Approximate values from a learned model for possibly hypothetical materials:

Compound, Symmetry, System, Functional, Remark, Result
interface of β-Ga2O3 with β-Al1.25In0.5Ga0.25O3 (substrate: β-Al0.25Ga1.75O3(010)), -, -, an ML model of a dielectric-dependent hybrid with spin–orbit coupling, this method failed a lab check, VBO (β-Ga2O3 relative to β-Al1.25In0.5Ga0.25O3) 0.12 eV
InAlSeS2, Cmc21, -, ML-r²SCAN, -, r2SCAN high-frequency relative permittivity 5.91
non-crystalline Ba0.55K0.45O0.775, -, -, ML-r2SCAN+rVV10, a learned potential made the glass, density (d) 4.66 g/cc
non-crystalline Ta0.52Al0.44Si0.04O2.04, -, -, ML-r2SCAN+rVV10, a learned potential made the glass, density (d) 5.93 g/cc
IrSn on InGaAs2(001), -, -, ML-r²SCAN, -, specific interface energy γ_i 0.79 J/m^2
non-crystalline Sc0.58Si0.42O1.71, -, -, ML-r²SCAN, a learned potential made the glass, energy of formation -3.33 eV atom⁻¹
MnN3P2O2, "P-4m2, #115", "manganese vacancy (V_Mn), in the growth that favours it most", ML-r2SCAN with HSE06 band edges, further charges may be stable, formation energy (E_F = E_g/2) 1.21 eV
BeGa2SnAs4, "I-4, #82", at 300 K, ML-r²SCAN, -, κ_lat without phonon-isotope scattering 26.1 W/m-K
amorphous SiO2/HfO2 with an oxide layer of 75% B and 25% Ge, -, -, ML-r²SCAN, a learned potential made the glass; this method failed a lab check; the HfO2 is largely crystalline, ΔV_th -0.151 V
SrV(HSeO6)(OH)F, P21/c, -, ML-r²SCAN, -, predicted bandgap energy 3.34 eV
Na2Se(111)/AlF3(01-12) stack, -, -, ML-r2SCAN+rVV10 with HSE06 band edges, -, VBO (Na2Se relative to AlF3) 7.04 eV
non-crystalline Ge39Sb61, -, -, ML-r²SCAN, a learned potential made the glass, low-frequency dielectric constant 32.6
Ba2TbAlSe5, Cmc21, -, ML-r2SCAN+rVV10, -, formation energy per atom -2.03 eV atom⁻¹
interface of MgZnO (Mg content 31.25%) with InGaN (In content 37.5%) (substrate: ZnO(0001)), -, -, ML-HSE06 with spin–orbit coupling, this method failed a lab check, VBO (Mg0.3125Zn0.6875O relative to In0.375Ga0.625N) -0.55 eV
film of WN(0001) on PbS(110), -, -, ML-r2SCAN+rVV10 with HSE06 band edges, this method failed a lab check, E_c − E_F at the interface -0.18 eV
interface of InAsP (P content 37.5%) with In0.3125Al0.25Ga0.4375As (substrate: In0.3125Al0.6875As0.75P0.25(001)), -, -, ML-HSE06 with spin–orbit coupling, this method failed a lab check, VBO (InAs0.625P0.375 relative to In0.3125Al0.25Ga0.4375As) 0.16 eV
CaLaGa3O7, "Cmm2, #35", -, ML-r²SCAN, -, electronic contribution to the dielectric constant 3.46
non-crystalline H7N23Si59W11 (mass density 2.392 g cm⁻³), -, -, ML-r²SCAN, a learned potential made the glass, low-frequency dielectric constant 14.1
NaBr(100)/LiRhO2(10-14), -, -, ML-r2SCAN+rVV10, this method failed a lab check, ideal work of separation (W_sep) 0.61 J/m^2
BaZn2(AsO4)2, "P2_1/c, #14", sulfur-on-arsenic substitution (S_As), ML-HSE, further charges may be stable, (+1/0) donor level above the valence band 4.35 eV
4H-SiC–a-Sr0.8Nb0.2O1.11N0.12 interface, -, -, ML-r2SCAN with hybrid band edges, a learned potential made the glass; this method failed a lab check, conduction band offset (barrier for electrons) -0.49 eV
La4Hf3O12, R-3, -, ML-HSE, -, formation energy per atom -3.65 eV atom⁻¹
K5Th4Ir12Si12, Cmmm, -, ML-r2SCAN+rVV10, -, formation energy per atom -0.81 eV atom⁻¹
YSnOS2, P4/nmm, -, ML-r²SCAN, -, predicted bandgap energy 0.00 eV